{"compound": "Rb3Mg2CdCl9", "space_group": "P-3m1", "method": "ML-r2SCAN+rVV10", "estimated minimum direct band gap [eV]": 4.30}